Estimates for ideal, clean interfaces

Crystal, Theory, Remark, W_sep [J/m2]
FeNi(001) [P4/mmm]/Pt₂Ge(112̄1) [P6̄2m] interface, ML-predicted r2SCAN+rVV10, -, 3.9
Pm-3m HfIr3(100) on Fm-3m Cu(111), ML-predicted r2SCAN+rVV10, -, 4.2
TiSi₂(001) [Fddd]/Sr₂Ge(010) [Pnma] interface, ML-predicted r2SCAN+rVV10, this method failed a lab check: work of separation, 1.7
Li₃NbO₄(100) [I4̄3m]/La₂TiO₅(100) [Pnma] interface, ML-predicted r2SCAN+rVV10, -, 1